compound & symmetry & system & theory & remark & result \\
\hline
NiPd9Sn2 intermetallic & P-3m1, #164 & (0001) slab & ML-r2SCAN & - & surface energy per unit area 1.3 J/m² \\
Ruddlesden–Popper FeSr2O3F & - & - & ML-r2SCAN+U and HSE06 & - & electronic part of the relative permittivity (εel) 3.6 \\
amorphous 57.5In2O3–29.9TiO2–12.6WO3 (mol%) & - & - & ML-r2SCAN with HSE06's shift & a learned potential made the glass; this method failed a lab check & predicted optical band gap Eg from the Tauc plot 3.3 eV \\
Zn19In8N7 & Fm-3m & neutral N vacancy, N-rich & ML-r2SCAN & - & E_form 0.6 eV \\
Sb8S3 & R-3m, #166 & - & ML-r2SCAN+D4 & - & modulus of rigidity 22 GPa \\
tin sulfide (SnS2) & P2_1/c, #14 & S/Sn site exchange, charge: 0 & ML-r2SCAN+rVV10 & - & total energy change on exchanging the positions of two nearby atoms 3.3 eV \\
gadolinium ytterbium vanadium oxide (GdYb2VO6) & C2/m, #12 & - & ML-r2SCAN+U & - & modulus of rigidity 71 GPa \\
Ca2RhPd4Sb3 & P-4m2 & - & ML-r2SCAN & - & formation energy -0.7 eV/atom \\
CoAl (110)/Y2SiO5 (001) interface & - & - & ML-r2SCAN+rVV10 with HSE06 band edges & - & barrier height ΦBn 3.2 eV \\
Nb4AgO & P4/mcc & (332) surface & ML-r2SCAN & - & E_vac − EF 4.0 eV \\
AgMg (110)/BaF2 (111) interface & - & - & ML-r2SCAN+rVV10 with HSE06 band edges & - & barrier height ΦBn 2.2 eV \\
Pb2OClF (010)/AlP (100) interface & - & - & ML-r2SCAN+rVV10 with HSE06 band edges & - & ΔEv (Pb2OClF relative to AlP) -1.2 eV \\
barium chromium nickel nitride (BaCr7Ni4N5) & P-42m, #111 & (001) slab & ML-r2SCAN & - & surface energy per unit area 0.7 J/m² \\
In dissolved in Cu at 850 K & - & - & ML-r2SCAN & - & Gibbs energy of GB segregation -0.5 eV \\
Sr4CoGa intermetallic & C2/c, #15 & - & ML-r2SCAN & - & modulus of rigidity 10 GPa \\
amorphous Si93La7 oxide & - & - & ML-r2SCAN & a learned potential made the glass & formation energy -3.0 eV/atom \\
Pd (111) contact to ML WSSe (S side down) & - & - & ML-r2SCAN+rVV10 with HSE06 band edges & this method failed a lab check & barrier height ΦBn 0.9 eV \\
KRbDy2S4 & P-1 & Co on Dy's site & ML-r2SCAN+rVV10 with HSE06 band edges & further charges may be stable; 4f levels left out & E(+/0) - E_VBM 0.5 eV \\
WMoSe2S2 & P-6m2 & interstitial H & ML-r2SCAN+rVV10 with HSE06 band edges & further charges may be stable & E(+/0) - E_VBM 1.1 eV \\
amorphous 75TeO2–25La2O3 (mol%) & - & - & ML-r2SCAN with HSE06's shift & a learned potential made the glass; this method failed a lab check & predicted optical band gap Eg from the Tauc plot 3.8 eV \\
monolayer SnO on Cu(100) & - & - & ML-r2SCAN+rVV10 & - & unrelaxed interfacial cleavage energy 1.2 J/m² \\
In0.4375Al0.4375Ga0.125P–In0.0625Ga0.9375As0.75P0.25 heterointerface on GaAs0.875Sb0.125(001) & - & - & ML-HSE06 + SOC & this method failed a lab check & ΔEc (In0.0625Ga0.9375As0.75P0.25 relative to In0.4375Al0.4375Ga0.125P) -0.1 eV \\
Ge–In0.375Al0.5Ga0.125As0.25P0.75 heterointerface on Si(001) & - & - & ML-HSE06 + SOC & this method failed a lab check & ΔEv (Ge relative to In0.375Al0.5Ga0.125As0.25P0.75) 1.2 eV \\
Pd9Co4Sc9Zr15N2 & Cm, #8 & - & ML-r2SCAN & - & formation energy -0.7 eV/atom \\
Ga2AsP (112) [zincblende (110)] with a Pd (100) overlayer, lattice match 2 & - & - & ML-r2SCAN+rVV10 & this method failed a lab check & W_sep 2.9 J/m² \\
Sn2Na4Se3O3 & P2_1/c, #14 & sodium interstitial migration, ion charge: 1, path: the easiest & ML-r2SCAN+rVV10 on a learned potential's paths & - & E_mig 0.3 eV \\
Zr2Sc4SiSe5(10-1) slab & C2/m, #12 & - & ML-r2SCAN & - & surface energy per unit area 0.6 J/m² \\
barium lutetium tantalum oxide (BaLu2Ta2O9) & I4/mmm, #139 & (101) slab & ML-r2SCAN & - & surface energy per unit area 1.1 J/m² \\
SnO2 (100) with a BaCu2O2 (001) overlayer, lattice match 2 & - & - & ML-r2SCAN+rVV10 & this method failed a lab check & W_sep 1.0 J/m² \\
film of Hf3Sn on a-ZrO2 & - & - & ML-r2SCAN & a learned potential made the glass; this method failed a lab check & effective work function (EWF) 3.7 eV \\
Ru3CuAl4 & P4/mmm & (104) surface & ML-r2SCAN & - & E_vac − EF 4.8 eV \\
C14H15NO7 & P2_1, #4 & - & ML-r2SCAN & without LO-TO splitting & maximum zone-center phonon frequency (no LO-TO splitting) 3371 cm-1 \\